Throughout this document, values are a machine-learned model's estimates of what the named functional would produce, not calculations or measurements. Some random noise has been added.

Note on a layer of In(101) on a substrate of Sr-ended SrVO3(001) (cubic perovskite type) with Mn at an areal density of 8.2 nm^-2 sandwiched between them (remark: this method has passed no lab check, and failed one on pairs that react): separation energy per unit area (after relaxation, impurity kept on the side that minimizes the energy) with estimated r2SCAN+rVV10 is 0.7 J/m^2.
The predicted binding energy E_b for neutral defects (energy released on pairing) for the (Mn_Si–Sc_i) defect complex in diamond cubic silicon (Fd-3m, cubic), using estimated DFT-HSE06, is 2.2 eV.
Note on a single Ti interstitial located at the SiGe(001)/V3Si boundary (remark: an idealized interface): segregation energy (minimum dopant energy over interface sites minus its energy within the semiconductor) with estimated DFT-r2SCAN is -2.32 eV.
When the Hf5Si3/Ge(111) interface with the Ni interstitial (remark: an idealized interface) is treated with estimated DFT-r2SCAN, the dopant segregation energy is -2.08 eV.
The estimated DFT-HSE06 value of the trap binding energy (last interstitial only, all species neutral, positive if trapped) for the complex formed when interstitial B joins the vacancy-dopant cluster As3V in germanium is about 3.45 eV.
The predicted pair binding energy (> 0 is attractive) for neutral defects for a Mg–Li defect pair (Mg_Ge–Li_Ge) in zincblende Si0.5Ge0.5 (alloy with ordered site occupancy), using estimated DFT-HSE06, is about 2.4 eV.
The estimated DFT-r2SCAN data give the work of separation after relaxation for Ta(110) on BaO-ended BaTiO3(001) (cubic perovskite type) with 1.4e15 atoms/cm² of Mg between them (remark: not checked against measurements) as about 0.5 J/m^2.
Within the estimated DFT-HSE06 approximation, the binding energy (positive if they attract) (between neutral defects) for a scandium-for-germanium substitution neighboring a vanadium-for-germanium substitution in zincblende Si0.5Ge0.5 (alloy in an ordered configuration) takes the value 1.71 eV.
The entry for a vacancy of Ga next to Pd on Ga's site in β-Ga2O3 (C2/m) records the estimated DFT-HSE06 binding energy (positive if they attract) (between neutral defects) as about 1.2 eV.
Next is a calcium–chlorine defect pair (Ca_Ge–Clᵢ) in germanium, where estimated DFT-HSE06 puts the association energy for neutral pair from neutral constituents (energy released on pairing) at about 2.4 eV.
Estimated DFT-r2SCAN predicts the segregation energy (dopant energy at the best interface site minus that inside the semiconductor) for Co on SiGe(110) with N at an interstitial site at the interface (remark: an idealized interface) to be -1.3 eV.
With estimated DFT-r2SCAN, the relaxed work of separation (cost per unit area of detaching the film, with the impurity on the more favourable face) for TiAl(101)/HfO2(110) (polar orthorhombic hafnia structure) with an amount of Ti equivalent to 1/3 ML between film and substrate (remark: not checked against measurements) is about 2.2 J/m^2.
With estimated DFT-r2SCAN, the segregation energy per atom (most stable interface position minus a position inside the semiconductor) for an interstitial Ta atom at the Nb/Si(110) interface (remark: an idealized interface) is -2.1 eV.
For the segregation energy of the Mg_Si substitutional defect at the junction of ScIr2 and SiGe(110) (remark: an idealized interface), estimated DFT-r2SCAN yields -2.0 eV.
